a ZrW gate on amorphous HfO$_{2}$, with 7 interfacial O atoms per nm² was studied in ML-DFT (r2SCAN) (remark: a learned potential made the glass; this method failed a lab check), where its effective workfunction Φ$_{eff}$ equals 3.59 eV.